| formula | space group | case | method | remark | result |
|---|---|---|---|---|---|
| ErCoOs | P-62m, #189 | - | ML-r²SCAN | - | highest plasma frequency 3.00 eV |
| La4CoZn12 | Im-3m, #229 | - | ML-r²SCAN | - | reflectance (633 nm) 62.7 % |
| NiIrO4 | I41md | - | ML-r²SCAN | - | bulk over shear modulus 2.37 |
| ordered CdSe0.2S0.8 | R3m, #160 | dysprosium on the cadmium site | ML-r2SCAN+rVV10 with HSE06 band edges | further charges may be stable; 4f levels left out | transition level below conduction band (+1/0) 0.02 eV |
| Sr8Ca6CdBi2O23 | Pnma | - | ML-r²SCAN | - | longitudinal sound speed 5.72 km/s |
| KCuH2F8 | P-1, #2 | - | ML-r²SCAN | - | r2SCAN gap without the coupling 1.24 eV |
| V3NiP2 | P21/m | - | ML-PBEsol | - | volume 11.9 Å³/atom |
| Mg18Zr3Rh2Se3O33 | P63/m | - | ML-r²SCAN | - | minimum lattice thermal conductivity 1.74 W/(m K) |